Surrogate-model predictions for known or invented materials (not simulated directly)

| Formula | Space group | System | Functional | Remark | Result |
|---|---|---|---|---|---|
| monoclinic V2ZrBaO8 | C2/m | - | ML-HSE06 | - | ε_∞ 3.4 |
| Zn3SnPbO7 | Cmce | - | ML-r2SCAN | - | static k value 16 |
| orthorhombic Ni3Gd7 | Fmmm | - | ML-r2SCAN | - | E_f -0.2 eV atom⁻¹ |
| tetragonal Cu9V2Mg | P4/mmm | - | ML-r2SCAN | - | Drude plasma energy ħΩ_p 2.8 eV |
| rhombohedral P4C3O2 | R-3m | - | ML-r2SCAN | - | modulus of elasticity in shear 46 GPa |
| SrPbPdO6 | P312 | - | ML-r2SCAN | - | bulk modulus K 88 GPa |
| orthorhombic Mn2PtRb2S4 | Fmmm | - | ML-r2SCAN | - | E_f -1.1 eV atom⁻¹ |
| triclinic Zn2PaYRaS4O3 | P-1 | - | ML-r2SCAN | without LO-TO splitting | highest-frequency Γ mode without LO–TO splitting 656 1/cm |
| orthorhombic Mg6Si2Ge | Immm | 300 K | ML-r2SCAN | - | κ_L (isotopically pure) 7 W/(m·K) |
| triclinic Al3CuTeS4(01-1) surface | P1 | - | ML-r2SCAN+D3 | - | ionization potential 5.6 eV |
| tetragonal MgCaSe2(110) surface | P4/mmm | - | ML-vdW-DF-cx | - | ionization potential 5.0 eV |
| monoclinic CuSi2Sb3(010) surface | Cc | - | ML-r2SCAN | - | γ_surf 0.6 J m⁻² |